Machine-learning estimates, not calculations

[estimated r2SCAN+rVV10] orthorhombic Mo₂C(010) on orthorhombic YSi(010): work of separation = 2.8 J/m^2
[estimated r2SCAN+rVV10] cubic PbTe(110) on orthorhombic YF₃(111): work of separation = 0.5 J/m^2
[estimated r2SCAN+rVV10] P-3m1 PtSe2(0001) on Cmc21 WP2(021): work of separation = 0.4 J/m^2
[estimated r2SCAN+rVV10] cubic CsCl(100) on orthorhombic SrHfO₃(010): work of separation = 0.6 J/m^2
[estimated r2SCAN+rVV10] P63/mmc Ti2AlN(0001) on Fm-3m Ni(111): work of separation = 5.7 J/m^2
[estimated r2SCAN+rVV10] CsCl-type PrHg(110) on rhombohedral LaAlO₃(101̄4) (remark: this method failed a lab check: work of separation): work of separation = 1.7 J/m^2
[estimated r2SCAN+rVV10] Pm-3m TiRu(100) on Pm-3m SrTl(100): work of separation = 2.5 J/m^2
[estimated r2SCAN+rVV10] fcc Ag(100) on tetragonal AgGaS₂(103) (remark: this method failed a lab check: work of separation): work of separation = 1.1 J/m^2
[estimated r2SCAN+rVV10] hexagonal BeO(0001)A on palmierite-type Ba₃P₂O₈(0001): work of separation = 1.8 J/m^2
[estimated r2SCAN+rVV10] hexagonal Ti(101̄1) on fcc Pd(100): work of separation = 5.9 J/m^2
[estimated r2SCAN+rVV10] cubic V₃Si(100) on tetragonal V₅Si₃(100): work of separation = 5 J/m^2
[estimated r2SCAN+rVV10] Im-3m Mo(111) on P63/mmc Zr3Al3C5(0001): work of separation = 3.1 J/m^2